Estimates, from a fitted model

Table. ML-estimated static dielectric constant.
Ga<sub>0.74</sub>B<sub>0.26</sub>N | 10.1
Ge<sub>2</sub>B<sub>2</sub>O<sub>7</sub> | 6.0
Ca<sub>0.5</sub>Ba<sub>0.5</sub>MnO<sub>3</sub> | 34.0
Ca<sub>3</sub>Si<sub>3</sub>H<sub>2</sub>S<sub>10</sub> | 9.0
P-421m Mn2FeGe2O7 | 10.0
C2/c Ca3P2H4O10 | 8.2
AgYMoWO<sub>8</sub> | 13.5
ytterbium trihydride | 13.6
SmP0.15V0.85O4 | 11.9
K<sub>3</sub>ZnBi<sub>2</sub>Cl<sub>11</sub> | 10.0
Ca<sub>0.15</sub>Er<sub>0.85</sub>MnO<sub>3</sub> | 18.4
Al<sub>1.14</sub>Co<sub>0.86</sub>O<sub>3</sub> | 9.6
Nd2CuTe4 | 20.6
Ba4DyB3O10 | 11.7
CdP<sub>2</sub>H<sub>6</sub>Se<sub>7</sub> | 7.9
SnIF | 26.4
Ba<sub>0.15</sub>Ca<sub>0.85</sub>TiO<sub>3</sub> | 390
LaGaSi<sub>2</sub>O<sub>7</sub> | 10.4
lithium magnesium germanate | 6.6
NiFeO<sub>2</sub> | 12.7
RbLa<sub>0.9</sub>Y<sub>0.1</sub>S<sub>2</sub> | 11.2
Be<sub>0.8</sub>Mg<sub>0.2</sub>O | 8.0
ZnH<sub>3</sub>NO<sub>5</sub> | 5.9
I4/mmm Sm<sub>2</sub>NiO<sub>4</sub> | 25.5
Ag<sub>0.95</sub>Na<sub>0.05</sub>AuF<sub>4</sub> | 5.5
Sr2NdSbO6 | 17.1
K<sub>2</sub>Cs<sub>2</sub>Eu<sub>4</sub>Ta<sub>2</sub>O<sub>13</sub> | 18.8
FeIrO3 | 17.4
Sr<sub>3</sub>(PS<sub>4</sub>)<sub>2</sub> | 10.1
CaY<sub>6</sub>Ga<sub>2</sub>O<sub>13</sub> | 14.1
SrLi<sub>2</sub>Hf<sub>4</sub>P<sub>8</sub>O<sub>30</sub> | 8.5
ZnSi<sub>2</sub>N<sub>4</sub>O<sub>7</sub> | 4.18